Values estimated by a neural network for known or invented materials (not calculations).

At the ML-HSE06 hybrid DFT level, a C dopant on an As site in Be2Si2AsP3 (C2) (remark: further charges may be stable) shows an acceptor ionization energy (0/−1) of 0.1 eV.
According to ML-DD-RSH-CAM, a Pt dopant on a Sr site in SrZrP2O8 (P-1) (remark: further charges may be stable) has an acceptor ionization energy (0/−1) of 5.5 eV.
According to ML-DD-RSH-CAM, a Nb dopant on a Th site in Mo4ThCs4O16 (P2/c) (remark: further charges may be stable) has an acceptor ionization energy (0/−1) of 5.7 eV.
According to ML-r²SCAN with HSE06 band edges, a Li dopant on a Sr site in CaSrO2 (I41/amd) (remark: further charges may be stable) has an acceptor ionization energy (0/−1) of 0.9 eV.
According to ML-DD-RSH-CAM, Li on Zn's site in ZnPtF6 (R-3) (remark: further charges may be stable) has an acceptor ionization energy (0/−1) of 2.2 eV.
At the ML-r²SCAN+rVV10 with HSE06 band edges level, Sn on Te's site in RaTeS3 (Pnma) (remark: further charges may be stable) shows an acceptor ionization energy (0/−1) of 1.7 eV.
According to ML-HSE06 hybrid DFT, Ga on Si's site in YSiGaO5 (P31) (remark: further charges may be stable) has an acceptor ionization energy (0/−1) of 1.0 eV.
At the ML-HSE06 hybrid DFT level, an Ag dopant on a Ga site in Ga2S3 (Imm2) (remark: further charges may be stable) shows an acceptor ionization energy (0/−1) of 0.5 eV.
At the ML-r²SCAN with HSE06 band edges level, a Li dopant on a Mg site in chalcopyrite MgGeAs2 (remark: further charges may be stable) shows an acceptor ionization energy (0/−1) of 0.0 eV.
According to ML-HSE06 hybrid DFT, Ni on Zn's site in Cd3ZnTe4 (I-42m) (remark: further charges may be stable) has an acceptor ionization energy (0/−1) of 1.2 eV.
At the ML-DD-RSH-CAM level, a Sn antisite on the S site in SnHfS3 (Pnma) (remark: further charges may be stable) shows an acceptor ionization energy (0/−1) of 1.2 eV.
According to ML-HSE06 hybrid DFT, a Sn dopant on an As site in In2CdGeAs4 (I-42m) (remark: further charges may be stable) has an acceptor ionization energy (0/−1) of 0.3 eV.
At the ML-r²SCAN+rVV10 with HSE06 band edges level, an As vacancy in HgCdSi2As4 (I-4) (remark: further charges may be stable) shows an acceptor ionization energy (0/−1) of 0.4 eV.
At the ML-DD-RSH-CAM level, Sn on As's site in BaZnAsF (P4/nmm) (remark: further charges may be stable) shows an acceptor ionization energy (0/−1) of 0.9 eV.
According to ML-HSE06 hybrid DFT, N on S's site in Mn2SnS4 (Cmmm) (remark: further charges may be stable) has an acceptor ionization energy (0/−1) of 0.3 eV.
According to ML-HSE06 hybrid DFT, a Si dopant on a P site in SnLiP (R3m) (remark: further charges may be stable) has an acceptor ionization energy (0/−1) of 0.0 eV.
At the ML-HSE06 hybrid DFT level, interstitial H in HoPdBi (F-43m) (remark: further charges may be stable; 4f levels left out) shows an acceptor ionization energy (0/−1) of 0.0 eV.
According to ML-r²SCAN with HSE06 band edges, a C dopant on a P site in BaP8 (P-1) (remark: further charges may be stable) has an acceptor ionization energy (0/−1) of 0.6 eV.
According to ML-HSE06 hybrid DFT, a Ru dopant on a Te site in SnAg2TeS2 (Imm2) (remark: further charges may be stable) has an acceptor ionization energy (0/−1) of 0.7 eV.
According to ML-HSE06 hybrid DFT, an As antisite on the Al site in AlIn2As3 (Imm2) (remark: further charges may be stable) has an acceptor ionization energy (0/−1) of 1.5 eV.
According to ML-r²SCAN with HSE06 band edges, interstitial Sn in SnWO4 (Pna21) (remark: further charges may be stable) has an acceptor ionization energy (0/−1) of 2.0 eV.
At the ML-HSE06 hybrid DFT level, a C dopant on a P site in AlGa7P8 (F-43m) (remark: further charges may be stable) shows an acceptor ionization energy (0/−1) of 0.0 eV.
According to ML-DD-RSH-CAM, a Rb dopant on a Ba site in Ba2OTe (P4/nmm) (remark: further charges may be stable) has an acceptor ionization energy (0/−1) of 0.6 eV.
At the ML-HSE06 hybrid DFT level, a Se dopant on an O site in YP5O14 (C2/c) (remark: further charges may be stable) shows an acceptor ionization energy (0/−1) of 5.4 eV.